Values estimated by a neural network.

Task: estimate the ML-RPBE result for CdBi₂Se₄ (100) (space group Pnma, #62).
Answer: Ead of Cl using RPBE 0.4 eV